Surrogate-model predictions

According to estimated r²SCAN+rVV10, α-W(100) on orthorhombic ZnGeN₂(100) (remark: this method failed a lab check: work of separation) has a work of separation of 3.63 J/m².
According to estimated r²SCAN+rVV10, hexagonal Ti(10-11) on bcc Nb(110) has a work of separation of 4.31 J/m².
At the estimated r²SCAN+rVV10 level, Im-3m Mo(111) on I4/mcm Ta2Si(112) shows a work of separation of 4.89 J/m².
At the estimated r²SCAN+rVV10 level, Hf(0001) on ZrSiO4(100) (zircon structure) (remark: this method failed a lab check: a work of adhesion's change between two substrates) shows a work of separation of 1.83 J/m².
At the estimated r²SCAN+rVV10 level, orthorhombic CrB(010) on cubic PrB₆(111) shows a work of separation of 3.31 J/m².
At the estimated r²SCAN+rVV10 level, Im-3m W(110) on Pa-3 RuTe2(100) (remark: this method failed a lab check: work of separation) shows a work of separation of 2.45 J/m².
At the estimated r²SCAN+rVV10 level, the interface between Ni(111) and anti-CdI2-structured Ta₂C(01−12) (remark: this method has passed no lab check, and failed one on pairs that react) shows a work of separation of 4.18 J/m².
According to estimated r²SCAN+rVV10, tetragonal Pd₄S(110) on tetragonal MnIr(110) has a work of separation of 4.02 J/m².
According to estimated r²SCAN+rVV10, monoclinic TaSe₃(10-2) on cubic Nb₃Ge(110) has a work of separation of 2.37 J/m².
According to estimated r²SCAN+rVV10, tetragonal Sn(101) on rhombohedral RbLaO₂(10-14) (remark: this method failed a lab check: work of separation) has a work of separation of 0.6 J/m².
At the estimated r²SCAN+rVV10 level, tetragonal Ni₃P(101) on hexagonal C(0001) shows a work of separation of 0.64 J/m².
According to estimated r²SCAN+rVV10, the interface between Zr(0001) and Ti-terminated 211 MAX-structured Ti₂SC(0001) (remark: this method has passed no lab check, and failed one on pairs that react) has a work of separation of 3.77 J/m².
At the estimated r²SCAN+rVV10 level, α-Ta(100) on cubic MgTe₂(100) (remark: this method failed a lab check: work of separation) shows a work of separation of 2.56 J/m².
At the estimated r²SCAN+rVV10 level, cubic YB₆(110) on D8m V₅Si₃(110) shows a work of separation of 4.26 J/m².
At the estimated r²SCAN+rVV10 level, cubic Ir(100) on tetragonal ZnGa₂Se₄(100) (remark: this method failed a lab check: work of separation) shows a work of separation of 2.58 J/m².
According to estimated r²SCAN+rVV10, hexagonal ZrNi₃(0001) on orthorhombic RuB₂(100) has a work of separation of 4.52 J/m².